Estimates for ideal, clean interfaces

ML-estimated r2SCAN+rVV10 predicts that cubic TiRu(111)/TaN(10-11) [P-6m2] has a work of interfacial separation of 4.73 J/m^2. ML-estimated r2SCAN+rVV10 predicts that C2/m Ni3Sn4(100) on C2/m Pt3Si(110) has a work of interfacial separation of 3.1 J/m^2. ML-estimated r2SCAN+rVV10 predicts that P6/mmm CoSn(20-21) on I4/mmm In(001) has a work of interfacial separation of 1.76 J/m^2. ML-estimated r2SCAN+rVV10 gives face-centered cubic Au(111)/orthorhombic perovskite GdGaO3(110) (remark: this method failed a lab check: work of separation) a work of interfacial separation of 0.81 J/m^2. ML-estimated r2SCAN+rVV10 predicts that orthorhombic PdSi(111)/hexagonal MoS2(0001) (remark: this method failed a lab check: work of separation) has a work of interfacial separation of 0.77 J/m^2. ML-estimated r2SCAN+rVV10 gives TaN(10-11) [P-62m]/tetragonal CuMnAs(001) a work of interfacial separation of 2.7 J/m^2. ML-estimated r2SCAN+rVV10 predicts that orthorhombic ScGe(111)/cubic LiBr(110) (remark: this method failed a lab check: work of separation) has a work of interfacial separation of 0.38 J/m^2. ML-estimated r2SCAN+rVV10 predicts that D0a Cu3Al(100)/cubic TiRu(110) has a work of interfacial separation of 3.99 J/m^2. ML-estimated r2SCAN+rVV10 predicts that monoclinic Ni3Sn4(100)/orthorhombic BiNbO4(100) (remark: this method failed a lab check: work of separation) has a work of interfacial separation of 1.43 J/m^2. ML-estimated r2SCAN+rVV10 gives trigonal Ni2In3(0001)/hexagonal Ti(10-10) a work of interfacial separation of 3.34 J/m^2. ML-estimated r2SCAN+rVV10 predicts that a Ca(001)/YAlO3(001) stack (remark: this method failed a lab check: a work of adhesion's change between two substrates) has a work of separation (WoS) of 1.18 J/m^2. ML-estimated r2SCAN+rVV10 predicts that Pnma TiSi(001) on Im-3m Nb(110) has a work of interfacial separation of 3.62 J/m^2. ML-estimated r2SCAN+rVV10 predicts that hexagonal AuSn(10-10)/trigonal La2O3(0001) (remark: this method failed a lab check: work of separation) has a work of interfacial separation of 0.58 J/m^2. ML-estimated r2SCAN+rVV10 predicts that hexagonal NdGa2(0001)/orthorhombic CaBr2(100) (remark: this method failed a lab check: work of separation) has a work of interfacial separation of 0.7 J/m^2. ML-estimated r2SCAN+rVV10 gives Im-3m Ta(111) on Pnnm CrB4(001) a work of interfacial separation of 4.97 J/m^2. ML-estimated r2SCAN+rVV10 predicts that a Ba(110)/WSi-terminated W5Si3(110) stack (remark: this method has passed no lab check, and failed one on pairs that react) has a work of separation (WoS) of 2.08 J/m^2. ML-estimated r2SCAN+rVV10 gives a Ni(111)/Ti2N(111) stack (remark: this method has passed no lab check, and failed one on pairs that react) a work of separation (WoS) of 3.71 J/m^2. ML-estimated r2SCAN+rVV10 gives Fd-3m LuIr2(110) on I-42m NiSi3P4(102) (remark: this method failed a lab check: work of separation) a work of interfacial separation of 3.67 J/m^2. ML-estimated r2SCAN+rVV10 predicts that face-centered cubic Rh(111)/monoclinic Y2SiO5(11-1) (remark: this method failed a lab check: work of separation) has a work of interfacial separation of 1.29 J/m^2. ML-estimated r2SCAN+rVV10 gives cubic Fe(110)/β-ZrMo2O8(20-1) (remark: this method failed a lab check: work of separation) a work of interfacial separation of 2 J/m^2. ML-estimated r2SCAN+rVV10 gives cubic CoSi2(110)/orthorhombic Gd3GaO6(110) (remark: this method failed a lab check: work of separation) a work of interfacial separation of 1.17 J/m^2. ML-estimated r2SCAN+rVV10 gives fluorite-type DyH2(111)/zircon-type CaCrO4(100) (remark: this method failed a lab check: work of separation) a work of interfacial separation of 2.04 J/m^2. ML-estimated r2SCAN+rVV10 predicts that orthorhombic YF3(010)/tetragonal Ca4As2O(001) has a work of interfacial separation of 0.45 J/m^2. ML-estimated r2SCAN+rVV10 predicts that a CoAl(110)/Sc-terminated ScB2(0001) stack (remark: this method has passed no lab check, and failed one on pairs that react) has a work of separation (WoS) of 3.68 J/m^2.